Properties predicted by machine learning for known or invented materials:

F-43m CdSe(110) on I4/mmm Ba2ZrS4(110) by ML-r²SCAN+rVV10 with HSE06 band edges => barrier height for holes going from CdSe to Ba$_{2}$ZrS$_{4}$ 0.4 eV
K$_{3}$Bi (10$\bar{1}$0) (P6$_{3}$/mmc)/SiO$_{2}$ (10$\bar{1}$0) (P3$_{2}$21) stack by ML-r²SCAN+rVV10 with HSE06 band edges => barrier height for holes going from K$_{3}$Bi to SiO$_{2}$ 5.1 eV
In$_{4}$Sn$_{3}$O$_{12}$ (001) (P$\bar{1}$)/Zn$_{2}$SnO$_{4}$ (010) (Imma) [spinel (110)] stack by ML-r²SCAN+rVV10 with HSE06 band edges => barrier height for holes going from In$_{4}$Sn$_{3}$O$_{12}$ to Zn$_{2}$SnO$_{4}$ -0.9 eV
SnNb$_{2}$O$_{6}$ (100) (C2/c)/Cu$_{3}$AsS$_{4}$ (010) (Pmn2$_{1}$) stack by ML-r²SCAN+rVV10 with HSE06 band edges => barrier height for holes going from SnNb$_{2}$O$_{6}$ to Cu$_{3}$AsS$_{4}$ -0.3 eV
BaMoO$_{4}$ (112) (I4$_{1}$/a)/ScAlN$_{2}$ (010) (Pmc2$_{1}$) [wurtzite (10-10)] stack, fit 2 by ML-r²SCAN+rVV10 with HSE06 band edges => barrier height for holes going from BaMoO$_{4}$ to ScAlN$_{2}$ -3.1 eV
Co$_{3}$O$_{4}$ (110) (Fd$\bar{3}$m)/HfSe$_{2}$ (0001) (P$\bar{3}$m1) stack by ML-r²SCAN+rVV10 with HSE06 band edges => barrier height for holes going from Co$_{3}$O$_{4}$ to HfSe$_{2}$ -1.2 eV
Sr$_{2}$SnS$_{4}$ (010) (Ama2)/CdSe (11$\bar{2}$0) (P6$_{3}$mc) stack by ML-r²SCAN+rVV10 with HSE06 band edges => barrier height for holes going from Sr$_{2}$SnS$_{4}$ to CdSe -0.4 eV
RbBr (100) (Fm$\bar{3}$m)/PbTe (100) (Fm$\bar{3}$m) stack by ML-r²SCAN+rVV10 with HSE06 band edges => barrier height for holes going from RbBr to PbTe -2.5 eV
KF (100) (Fm$\bar{3}$m)/WSe$_{2}$ (0001) (P6$_{3}$/mmc) stack by ML-r²SCAN+rVV10 with HSE06 band edges => barrier height for holes going from KF to WSe$_{2}$ -2.9 eV
CdF$_{2}$ (111) (Fm$\bar{3}$m)/BaAu$_{2}$O$_{4}$ (112) (I4$_{1}$/a) stack by ML-r²SCAN+rVV10 with HSE06 band edges => barrier height for holes going from CdF$_{2}$ to BaAu$_{2}$O$_{4}$ -2.7 eV
Sr$_{2}$NBr (10$\bar{1}$4) (R$\bar{3}$m)/LiF (100) (Fm$\bar{3}$m) stack by ML-r²SCAN+rVV10 with HSE06 band edges => barrier height for holes going from Sr$_{2}$NBr to LiF 5.5 eV
I4/mmm BaO2(001) on P4/nmm SnO(001) by ML-r²SCAN+rVV10 with HSE06 band edges => barrier height for holes going from BaO$_{2}$ to SnO -1.3 eV